These calculated values have been blurred a little, so none is exact

Task: estimate the approximate HSE06 result for a complex of Ca in place of one Al atom and interstitial H in α-Al2O3.
Answer: location of ε(0/-2) above the valence band edge 6.63 eV

Task: estimate the approximate HSE06 result for Ta substituting for Hf in HfZrO4 [Pc] (an ordered alloy) (remark: some electrons of Ta_Hf(-3) may be the host's own).
Answer: -1/-3 level relative to the VBM 5.15 eV

Task: estimate the approximate HSE06 result for a La atom occupying a Hf site paired with La on the Hf site in monoclinic HfO2 (remark: the host may rearrange around La_Hf–La_Hf(+1); a lower state of La_Hf–La_Hf(+1) may be missing; the host may rearrange around La_Hf–La_Hf(0)).
Answer: +1/0 ionization level above the VBM 0.27 eV

Task: estimate the approximate HSE06 result for the H_i defect paired with F at a site normally held by O at nearest-neighbour distance in monoclinic ZrO2.
Answer: transition level above valence band (+2/0) 4.47 eV

Task: estimate the approximate HSE06 result for hafnium replacing an aluminum atom paired with zinc replacing an aluminum atom in wurtzite AlN.
Answer: transition level above valence band (+1/0) 1.11 eV